These calculated values have been blurred a little, so none is exact

Ti replacing a Hf atom beside Lu on the Hf site in monoclinic HfO2 was studied in approximate HSE06, where its position of the 0/-1 level above the VBM equals 0.49 eV.